Machine-learning estimates, not calculations

At the ML-predicted r2SCAN+rVV10 level, I4/mmm TiAl3(112) on Fd-3m HfMo2(110) shows a work of separation W_sep of 3.91 J/m^2.